RhCoSn4 [P4/mmm] was studied in ML-r2SCAN meta-GGA, where its bulk modulus equals 107 GPa.
Within ML-r2SCAN+U, BaNi₂O₃(O₂) [Pmmn, #59] is found to have a bulk modulus of 85 GPa.